formula; space group; theory; result
Cu₃Cr(001) surface; P4/mmm; ML-DFT-r2SCAN; O adsorption energy (r2SCAN) -0.07 eV
TaCr₃S₈(0001) surface; R3̄m; ML-RPBE; adsorption energy of atomic sulfur at the GGA-RPBE level 0.94 eV
PbO(100) surface; Pbcm; an ML model of the study of adsorption in HSE06 (starting from r²SCAN's structures); adsorption energy E_ads of H₂O calculated with the HSE06 hybrid functional -0.22 eV
SrS(100) surface; Fm3̄m; ML-RPBE; adsorption energy of atomic hydrogen at the GGA-RPBE level 1.82 eV